Task: estimate the ML-HSE06 with spin-orbit coupling where it matters, over all directions result for NH₄ReO₄ (I4₁/a, #88).
Answer: electron band mass 3 m_0

Task: estimate the ML-r2SCAN result for GaSr₄OP₃ (Pbca, #61).
Answer: electron band mass 0.6 m_0